Surrogate-model predictions

Sn (100) [I4_1/amd]/CuInSe2 (101) [I-42d] stack / estimated r2SCAN+rVV10 (remark: this method failed a lab check: work of separation) / work of separation per unit area 0.6 J/m^2
Ti5Si3 (10-11) [P6_3/mcm]/Rb2Se3 (010) [Cmc2_1] stack / estimated r2SCAN+rVV10 (remark: this method failed a lab check: work of separation) / work of separation per unit area 2.4 J/m^2
P4132 Mo3Al2C(110) on Pnma Ni2Ge(100) / estimated r2SCAN+rVV10 / work of separation per unit area 3.6 J/m^2
Hf(0001) on ZnF2(110) (rutile structure) / estimated r2SCAN+rVV10 (remark: this method failed a lab check: a work of adhesion's change between two substrates) / interface separation energy 1.9 J/m^2
PrH2 (111) [Fm-3m]/PdTe (10-10) [P6_3/mmc] stack / estimated r2SCAN+rVV10 / work of separation per unit area 1.4 J/m^2
LaAlO3 (100) [Pm-3m]/MgSe (100) [Fm-3m] stack / estimated r2SCAN+rVV10 / work of separation per unit area 1.1 J/m^2
BaPd (111) [Cmcm]/Nb2B3 (010) [Cmcm] stack / estimated r2SCAN+rVV10 / work of separation per unit area 2.4 J/m^2
P63/mmc Tc(0001) on Pnma Ir2Si(010) / estimated r2SCAN+rVV10 / work of separation per unit area 4.8 J/m^2
Y3Ge5 (001) [Fdd2]/SnF4 (001) [I4/mmm] stack / estimated r2SCAN+rVV10 (remark: this method failed a lab check: work of separation) / work of separation per unit area 1.1 J/m^2
ZnSe (110) [F-43m]/CdSnP2 (110) [I-42d] stack / estimated r2SCAN+rVV10 / work of separation per unit area 1.3 J/m^2
Im-3m Na(110) on Fm-3m PbSe(110) / estimated r2SCAN+rVV10 (remark: this method failed a lab check: work of separation) / work of separation per unit area 0.7 J/m^2
Pm-3m FeNi3(110) on R-3m PdCoO2(01-12) / estimated r2SCAN+rVV10 / work of separation per unit area 2.9 J/m^2
La (001)/BaO-terminated BaTiO3 (001) interface / estimated r2SCAN+rVV10 (remark: this method failed a lab check: a work of adhesion's change between two substrates) / interface separation energy 1 J/m^2
Cu2SnTe3 (101) [Imm2]/TiRu (111) [Pm-3m] stack / estimated r2SCAN+rVV10 / work of separation per unit area 3 J/m^2
TiTe2 (0001) [P-3m1]/Ag3AsS4 (010) [Pmn2_1] stack / estimated r2SCAN+rVV10 (remark: this method failed a lab check: work of separation) / work of separation per unit area 0.3 J/m^2
Pd3B (001) [Pnma]/La2Hf2O7 (110) [Fd-3m] stack / estimated r2SCAN+rVV10 (remark: this method failed a lab check: work of separation) / work of separation per unit area 1.1 J/m^2
Au (111) [Fm-3m]/WB2 (10-12) [P6_3/mmc] stack / estimated r2SCAN+rVV10 / work of separation per unit area 2.8 J/m^2
VP (10-10) [P6_3/mmc]/KNO3 (11-20) [R3m] stack / estimated r2SCAN+rVV10 (remark: this method failed a lab check: work of separation) / work of separation per unit area 0.6 J/m^2
Cmcm BaPd(010) on P-3m1 SrMg2Bi2(10-11) / estimated r2SCAN+rVV10 (remark: this method failed a lab check: work of separation) / work of separation per unit area 0.8 J/m^2
Hf (10-10) [P6_3/mmc]/FeCo (110) [Pm-3m] stack / estimated r2SCAN+rVV10 / work of separation per unit area 4.2 J/m^2
NbGa3 (001) [I4/mmm]/Pt (110) [Fm-3m] stack / estimated r2SCAN+rVV10 / work of separation per unit area 4.6 J/m^2
Ti (0001) [P6_3/mmc]/FeNi3 (111) [Pm-3m] stack / estimated r2SCAN+rVV10 / work of separation per unit area 5.4 J/m^2
V2GaC (0001) [P6_3/mmc]/SiO2 (100) [P4_12_12] stack / estimated r2SCAN+rVV10 (remark: this method failed a lab check: work of separation) / work of separation per unit area 3.2 J/m^2
FePt (001) [P4/mmm]/W5Si3 (100) [I4/mcm] stack / estimated r2SCAN+rVV10 / work of separation per unit area 3.8 J/m^2